Surrogate-model predictions (not simulated directly).

WIr2Se6 (P3m1, #156) was studied in ML-r²SCAN and r²SCAN+rVV10, where its static permittivity equals 13. Within ML-r²SCAN, Li3BiO3 (R-3c, #167) is found to have a static permittivity of 10. kanonaite (MnAlSiO5) was studied in ML-r²SCAN+U, with HSE06's ε∞, where its static permittivity equals 7. Within ML-r²SCAN and r²SCAN+rVV10, LaTiSbS6 (P21/c) is found to have a static permittivity of 28. Ca2GeO4 (I4/mmm, #139) was studied in ML-r²SCAN, where its static permittivity equals 21. Pr2Ti2O7 (Fd-3m, #227) was studied in ML-r²SCAN, where its static permittivity equals 176. CsFe7I11OF3 (P-1, #2) was studied in ML-r²SCAN+U and HSE06, where its static permittivity equals 8. Mg2Pt(OH)6 (P21/c) was studied in ML-r²SCAN+U, with HSE06's ε∞, where its static permittivity equals 7. Within ML-r²SCAN+rVV10 and HSE06, PbCu(SeO4)(OH)2 (P21/m, #11) is found to have a static permittivity of 13. Within ML-r²SCAN+U, La2CoAlO6 (R-3, #148) is found to have a static permittivity of 23. Within ML-r²SCAN+U and HSE06, MnCrAsO6 (P42nm, #102) is found to have a static permittivity of 14. Within ML-r²SCAN and r²SCAN+rVV10, C2H3AgN4 (P21/m, #11) is found to have a static permittivity of 5.7. Mg2Bi5Sb3Pb2O21 (R3m, #160) was studied in ML-r²SCAN, where its static permittivity equals 28. Within ML-r²SCAN, K8Na4I7F5 (Cc, #9) is found to have a static permittivity of 7. MgCoP4O12 (C2/c, #15) was studied in ML-r²SCAN+U and HSE06, where its static permittivity equals 5.5. Li2ReF6 (P-3m1, #164) was studied in ML-r²SCAN and HSE06, where its static permittivity equals 7. Within ML-r²SCANh, ZrSi2O6 (P42/mnm, #136) is found to have a static permittivity of 19. Within ML-r²SCAN, Fr2SrTa2O7 (I4/mmm, #139) is found to have a static permittivity of 42. Within ML-r²SCAN+rVV10 and PBEsol+U, BaMgFeSe3 (Cmcm, #63) is found to have a static permittivity of 17. La2O2S (P-3m1, #164) was studied in ML-r²SCAN, where its static permittivity equals 16. SrAl2TeO6 (C2/c, #15) was studied in ML-r²SCAN and PBEsol, where its static permittivity equals 10. Within ML-r²SCAN, Ba3Sr3Si2O10 (Cmc21, #36) is found to have a static permittivity of 15. Within ML-r²SCAN and r²SCAN+rVV10, La2ZnNiS6 (P21, #4) is found to have a static permittivity of 20. Within ML-r²SCAN, BaSr2O3 (P-3m1, #164) is found to have a static permittivity of 24. Within ML-r²SCAN, K2Zn6In4S13 (R3, #146) is found to have a static permittivity of 10. LaH2PO4·H2O (Pna21, #33) was studied in ML-r²SCAN, where its static permittivity equals 8. Li2HgSnTe4 (Pmn21, #31) was studied in ML-r²SCAN+rVV10, where its static permittivity equals 11. CaHgTi2O6 (Cmcm, #63) was studied in ML-r²SCAN, where its static permittivity equals 104. YSbO4 (C2/c, #15) was studied in ML-r²SCAN, where its static permittivity equals 15. Within ML-r²SCAN+U, with HSE06's ε∞, Ba6Sr10HgMo3O26 (P1, #1) is found to have a static permittivity of 23. La2CdGeO6 (Pban, #50) was studied in ML-r²SCAN+U and HSE06, where its static permittivity equals 22. Ni4Hf3O10 (I4/mmm, #139) was studied in ML-r²SCAN, where its static permittivity equals 23.